{"formula": "CaGeF6", "sg": "P312", "xc": "ML-r²SCAN", "effective mass of a hole (m*h) [m_e]": 20.1}
{"formula": "BaCa5Se6", "sg": "C2/m", "xc": "ML-r2SCAN+rVV10", "effective mass of a hole (m*h) [m_e]": 0.77}
{"formula": "BaS5SrY2", "sg": "No. 2", "xc": "ML-r²SCAN", "effective mass of a hole (m*h) [m_e]": 0.95}
{"formula": "Bi2Se2ICl", "sg": "P3m1", "xc": "ML-r2SCAN+rVV10", "effective mass of a hole (m*h) [m_e]": 1.09}